Task: estimate the ML-r²SCAN result for Zn7CoSb7RuO28 (space group #227).
Answer: ε_s 14.0

Task: estimate the ML-r²SCAN result for Sr2FeCrAsO3 (space group #129).
Answer: ε_s 19.0